{"formula": "amorphous Si10Se73Te17", "xc": "ML-DFT (r2SCAN)", "remark": "a learned potential made the glass", "static dielectric constant": 11.5}
{"formula": "melt-quenched amorphous Ga₂₉S₁₆Sb₂₂Se₃₃", "xc": "ML-DFT (r2SCAN)", "remark": "a learned potential made the glass", "static dielectric constant": 18.3}
{"formula": "melt-quenched amorphous Ge₂₃Se₁₃Si₁₇Te₄₇", "xc": "ML-DFT (r2SCAN)", "remark": "a learned potential made the glass", "static dielectric constant": 14.9}
{"formula": "melt-quenched amorphous Ge₂₆Si₃₉Te₃₅", "xc": "ML-DFT (r2SCAN)", "remark": "a learned potential made the glass", "static dielectric constant": 16.9}
{"formula": "non-crystalline Bi2O3-doped SrO (9.3 mol% Bi2O3)", "xc": "ML-DFT (r2SCAN)", "remark": "a learned potential made the glass", "static dielectric constant": 14.7}
{"formula": "amorphous Si54K26B20 oxide", "xc": "ML-DFT (r2SCAN)", "remark": "a learned potential made the glass", "static dielectric constant": 5.18}
{"formula": "melt-quenched amorphous Al₀.₅₉B₀.₂₉Y₀.₁₂O₁.₅", "xc": "ML-DFT (r2SCAN)", "remark": "a learned potential made the glass", "static dielectric constant": 8.2}
{"formula": "amorphous Ti83Y17 oxide", "xc": "ML-DFT (r2SCAN)", "remark": "a learned potential made the glass", "static dielectric constant": 29.5}
{"formula": "melt-quenched amorphous P₀.₆₈Zn₀.₂In₀.₀₆Ge₀.₀₆O₂.₁₁", "xc": "ML-DFT (r2SCAN)", "remark": "a learned potential made the glass", "static dielectric constant": 6.08}
{"formula": "melt-quenched amorphous Ta₀.₅₃Hf₀.₄Si₀.₀₇O₂.₂₆₅", "xc": "ML-DFT (r2SCAN)", "remark": "a learned potential made the glass", "static dielectric constant": 16.6}
{"formula": "melt-quenched amorphous Al₀.₄₉Si₀.₃₆Zr₀.₁₅O₁.₇₅₅", "xc": "ML-DFT (r2SCAN)", "remark": "a learned potential made the glass", "static dielectric constant": 7.9}
{"formula": "melt-quenched amorphous Si₀.₆₃Y₀.₂Ti₀.₁₇O₁.₉", "xc": "ML-DFT (r2SCAN)", "remark": "a learned potential made the glass", "static dielectric constant": 8.2}
{"formula": "melt-quenched amorphous Ga₀.₇₉Sn₀.₂₁O₁.₆₀₅", "xc": "ML-DFT (r2SCAN)", "remark": "a learned potential made the glass", "static dielectric constant": 12.2}
{"formula": "amorphous Hf51Ga17In10Se22", "xc": "ML-DFT (r2SCAN)", "remark": "a learned potential made the glass", "static dielectric constant": 18.4}
{"formula": "melt-quenched amorphous B₀.₄₈La₀.₃₅Ti₀.₁Ge₀.₀₇O₁.₅₈₅", "xc": "ML-DFT (r2SCAN)", "remark": "a learned potential made the glass", "static dielectric constant": 13.3}
{"formula": "melt-quenched amorphous Hf₀.₄₃Zr₀.₃Al₀.₂₇O₁.₈₆₅", "xc": "ML-DFT (r2SCAN)", "remark": "a learned potential made the glass", "static dielectric constant": 18.0}
{"formula": "melt-quenched amorphous Pb₂₉S₈Se₆₃", "xc": "ML-DFT (r2SCAN)", "remark": "a learned potential made the glass", "static dielectric constant": 22.3}
{"formula": "melt-quenched amorphous Si₀.₉₅Pb₀.₀₅OxNy (N/(N+O) = 0.52)", "xc": "ML-DFT (r2SCAN)", "remark": "a learned potential made the glass", "static dielectric constant": 7.01}
{"formula": "amorphous Zn32As9Pb59", "xc": "ML-DFT (r2SCAN)", "remark": "a learned potential made the glass", "static dielectric constant": 25.0}
{"formula": "amorphous Si35S15Bi50", "xc": "ML-DFT (r2SCAN)", "remark": "a learned potential made the glass", "static dielectric constant": 22.1}
{"formula": "melt-quenched amorphous Hf₀.₆Ga₀.₂₉Sn₀.₁₁O₁.₈₅₅", "xc": "ML-DFT (r2SCAN)", "remark": "a learned potential made the glass", "static dielectric constant": 16.3}
{"formula": "melt-quenched amorphous Ge₁₉S₆Se₅₈Te₁₇", "xc": "ML-DFT (r2SCAN)", "remark": "a learned potential made the glass", "static dielectric constant": 10.6}
{"formula": "amorphous Si92La8 oxynitride with 62% N", "xc": "ML-DFT (r2SCAN)", "remark": "a learned potential made the glass", "static dielectric constant": 8.6}
{"formula": "amorphous Ga57Ta43 oxide", "xc": "ML-DFT (r2SCAN)", "remark": "a learned potential made the glass", "static dielectric constant": 13.2}
{"formula": "melt-quenched amorphous Hf₀.₄₆Zn₀.₂₈La₀.₁₆Ba₀.₁O₁.₅₄", "xc": "ML-DFT (r2SCAN)", "remark": "a learned potential made the glass", "static dielectric constant": 18.2}
{"formula": "melt-quenched amorphous Sn₀.₅₁In₀.₂₆Si₀.₂₃O₁.₈₇", "xc": "ML-DFT (r2SCAN)", "remark": "a learned potential made the glass", "static dielectric constant": 12.3}
{"formula": "amorphous In60W35Cu5 oxide", "xc": "ML-DFT (r2SCAN)", "remark": "a learned potential made the glass", "static dielectric constant": 14.8}
{"formula": "melt-quenched amorphous Ga₀.₄₃Zn₀.₃₅Sn₀.₂₂O₁.₄₃₅", "xc": "ML-DFT (r2SCAN)", "remark": "a learned potential made the glass", "static dielectric constant": 13.1}
{"formula": "melt-quenched amorphous Hf₀.₆₇Ba₀.₂₅Al₀.₀₈OxNy (N/(N+O) = 0.16)", "xc": "ML-DFT (r2SCAN)", "remark": "a learned potential made the glass", "static dielectric constant": 16.9}
{"formula": "amorphous Bi51Si28Te21", "xc": "ML-DFT (r2SCAN)", "remark": "a learned potential made the glass", "static dielectric constant": 28.0}
{"formula": "melt-quenched amorphous Ga₁₉Se₄₁Sr₄₀", "xc": "ML-DFT (r2SCAN)", "remark": "a learned potential made the glass", "static dielectric constant": 14.7}
{"formula": "melt-quenched amorphous Si₀.₈₂La₀.₁₈OxNy (N/(N+O) = 0.59)", "xc": "ML-DFT (r2SCAN)", "remark": "a learned potential made the glass", "static dielectric constant": 10.8}